Estimates, from a fitted model

Columns: ML-estimated band gap [eV]; ML-estimated enthalpy of formation from the elements [eV/atom]; ML-estimated volume per atom [Å³]; ML-estimated highest zone-centre phonon frequency [cm⁻¹]; ML-estimated bulk modulus [GPa]
NaMg₄P₃ | 1.98, -0.78, 21.5, 350, 49
CdSi₀.₈Sn₀.₂P₂ | 2.06, -0.26, 21.8, 490, 80
In0.23Al0.77Sb0.1As0.9 | 1.85, -0.48, 24.4, 370, 69
In₁.₈₃Ga₀.₁₇HgSe₄ | 1.43, -0.55, 27.8, 240, 34
Na₃V₂Hg₂RuO₁₀ | 2.00, -1.8, 13.77, 900, 68
K2La2Ge3O10 | 4.70, -2.6, 15.03, 860, 76
Cu2MnSn0.6Ge0.4S4 | 1.77, -0.59, 20.0, 390, 72
CsMnGa₂Ag₅Te₇ | 1.10, -0.41, 30.1, 230, 31
Pr3SbO7 | 4.28, -3.2, 14.40, 730, 140
ScPdSb₀.₉Sn₀.₁ | 0.24, -1.1, 20.7, 230, 100
Cs₆PS₅Br | 3.10, -1.4, 37.3, 530, 16
InSb0.84P0.16 | 0.21, -0.17, 32.6, 290, 51
AlSe | 2.32, -1.0, 24.3, 440, 30
Cd₀.₁₁Hg₀.₈₉Te | 0.15, -0.20, 33.6, 150, 43
Pb2CI2O3 | 3.16, -1.1, 22.8, 1500, 28
Li₂SnB₄O₉ | 5.22, -2.5, 9.45, 1300, 78
Eu₃Gd₂(PS₄)₄ | 2.45, -1.4, 23.4, 560, 40
Nb3I7 | 0.44, -0.61, 32.4, 260, 22
Ca₀.₅Sn₀.₅Se (Fm3̄m) | 0.97, -1.3, 26.9, 170, 49
BaLiH₃Pd (P6₃/mmc) | 2.17, -0.55, 14.02, 1100, 39
PrV₀.₈₅P₀.₁₅O₄ | 3.34, -3.2, 14.20, 940, 110
AsPbSe₃ | 1.19, -0.28, 26.2, 260, 35
Sr₃CaTa₂O₉ | 4.61, -3.3, 13.98, 850, 130
Hf₀.₉Zr₀.₁Mo₂O₈ | 3.31, -2.5, 15.39, 1000, 75
Lu₃AlS₆ | 3.14, -2.0, 22.0, 430, 79
Sr₂CePtO₆ | 2.14, -2.7, 13.80, 700, 140
K₃In₂P₃S₁₂ | 2.63, -0.8, 25.6, 580, 20
Pb₀.₉Hg₀.₁Te | 0.27, -0.34, 33.0, 48, 41
La₂Mn₂O₇ (Fd3̄m) | 1.66, -2.9, 11.89, 690, 170
Ga1.53Sb0.47Se0.06 | 0.76, -0.11, 22.3, 200, 52
In₂CuO₃.₃₆N₀.₁₄ | 2.20, -1.5, 13.10, 720, 150
GaSe₀.₄S₀.₆ (C2/m) | 2.31, -1.0, 22.6, 360, 35